A fitted model's guesses for materials that may not exist (not first-principles results)

LaAlSeO₆ (C2/c) | ML-r²SCAN, quasi-harmonic to first order | r2SCAN-calculated average linear thermal expansivity at T = 300 K: 5 10⁻⁶/K
Na₄CdP₂ (P2₁/m) | ML-r²SCAN, quasi-harmonic to first order | r2SCAN-calculated average linear thermal expansivity at T = 300 K: 29 10⁻⁶/K
La₃TiSbP (I4mm) | ML-r²SCAN, quasi-harmonic to first order | r2SCAN-calculated average linear thermal expansivity at T = 300 K: 10 10⁻⁶/K
Ni₃Mg (Pmmn) | ML-r2SCAN meta-GGA | orientation-averaged linear expansion coefficient α(300 K): 13 10⁻⁶/K
Sc₃SiC (Cmcm) | ML-r2SCAN meta-GGA | orientation-averaged linear expansion coefficient α(300 K): 9 10⁻⁶/K
SrBeGe (P6₃/mmc) | ML-r²SCAN, quasi-harmonic to first order | r2SCAN-calculated average linear thermal expansivity at T = 300 K: 12 10⁻⁶/K
Ti₇Ge₂C₂ (P4/mmm) | ML-r2SCAN meta-GGA | orientation-averaged linear expansion coefficient α(300 K): 7 10⁻⁶/K
ScLaO3 (P622) | ML-r2SCAN meta-GGA | orientation-averaged linear expansion coefficient α(300 K): 8 10⁻⁶/K
CaY2Al (P-62m) | ML-r²SCAN, quasi-harmonic to first order | r2SCAN-calculated average linear thermal expansivity at T = 300 K: 12 10⁻⁶/K
ordered Mg₀.₁₂₅Cd₀.₈₇₅S (Pnma) | ML-r²SCAN+rVV10 | orientation-averaged linear expansion coefficient α(300 K): 4 10⁻⁶/K
Sn₂SiO₄ (P4̄m2) | ML-r²SCAN, quasi-harmonic to first order | r2SCAN-calculated average linear thermal expansivity at T = 300 K: 10 10⁻⁶/K
Hf₃Zr₉C₈S₄ (Immm) | ML-r2SCAN meta-GGA | orientation-averaged linear expansion coefficient α(300 K): 7 10⁻⁶/K
ScInHfS₅ (P2₁) | ML-r2SCAN meta-GGA | orientation-averaged linear expansion coefficient α(300 K): 10 10⁻⁶/K
Cs₂AlSbAu₂O₆ (Cmc2₁) | ML-r²SCAN, quasi-harmonic to first order | r2SCAN-calculated average linear thermal expansivity at T = 300 K: 12 10⁻⁶/K
FeCo₃Ge₂ (P3̄m1) | ML-r²SCAN, quasi-harmonic to first order | r2SCAN-calculated average linear thermal expansivity at T = 300 K: 12 10⁻⁶/K
Sc₃NbIr₈Al₄ (Pm3̄m) | ML-r²SCAN, quasi-harmonic to first order | r2SCAN-calculated average linear thermal expansivity at T = 300 K: 7 10⁻⁶/K